Estimated by a model fitted to DFT

wurtzite ZnO in P63mc, As on O's site next to N on O's site
functional: surrogate HSE06 hybrid DFT
Eb (isolated defects minus complex) for (As_O–N_O)^{0} formed from As_O^{0} + N_O^{0}: 1 eV

zinc-blende gallium antimonide in F-43m, V_Ga-N_Sb associate
functional: surrogate HSE06 hybrid DFT
Eb (isolated defects minus complex) for neutral defects: 0.36 eV

wurtzite aluminum nitride, Cr_i-Sr_Al associate
functional: ML-estimated HSE06 hybrid DFT
Eb (isolated defects minus complex) for n-type limit, EF = Ec: 0.31 eV

α-Al2O3 in R-3c, Mn on Al's site next to Sb on Al's site
functional: ML-HSE06 hybrid DFT
Eb (isolated defects minus complex) for (Mn_Al–Sb_Al)^{2+} formed from Mn_Al^{0} + Sb_Al^{2+}: 0.27 eV